Task: estimate the ML-DFT-PBEsol result for Y6CuSe5 in C2/m.
Answer: bulk resistivity at room temperature 51 μΩ·cm

Task: estimate the ML-DFT-r2SCAN result for CoCrTe4 (cobalt chromium telluride) in P2/m.
Answer: bulk resistivity at room temperature 62 μΩ·cm